# Approximate values from a learned model (not simulated directly)

ML-DFT-HSE06 run on cesium lead bismuth chloride (CsPbBiCl6) [No. 149] finished: estimated band gap with spin-orbit coupling = 3.47 eV
ML-DFT-HSE06 run on radium magnesium fluoride (RaMg2F6) [No. 162] finished: estimated band gap with spin-orbit coupling = 8.62 eV
ML-DFT-r2SCAN run on copper tantalum oxide (Cu2TaO3) [No. 63] finished: estimated band gap with spin-orbit coupling = 0.06 eV
ML-DFT-r2SCAN run on strontium calcium tin sulfide (SrCa2SnS) [No. 123] finished: estimated band gap with spin-orbit coupling = 0.01 eV
ML-DFT-HSE06 run on C8H10CaN2O7 [No. 15] finished: estimated band gap with spin-orbit coupling = 5.15 eV
ML-r2SCAN+rVV10 run on Ba4NaTbBr11Cl [No. 2] (remark: 4f levels left out) finished: estimated band gap with spin-orbit coupling = 4.60 eV
ML-GW (G0W0@r2SCAN) run on Al4Sb3As [No. 121] finished: estimated band gap with spin-orbit coupling = 1.80 eV
ML-r2SCAN+U run on PbMg3(P2O7)2 [No. 14] finished: estimated band gap with spin-orbit coupling = 4.86 eV